1. monoclinic CaYAg₆ [C2/m]: ML-r2SCAN meta-GGA spectral width of the indefinite-permittivity range 0.000 eV
2. hexagonal Sc₂InC [P6₃/mmc]: ML-r2SCAN meta-GGA spectral width of the indefinite-permittivity range 0.324 eV